* monoclinic Mn₂Rb₇I₁₁ (space group C2, #5), (100) surface, from the bulk band edges: ML-r2SCAN+U+rVV10 VBM depth below vacuum 5.63 eV
* monoclinic Pu₂O₅ (space group P2₁, #4), (102) surface, from the bulk band edges: ML-HSE06 VBM depth below vacuum 7.32 eV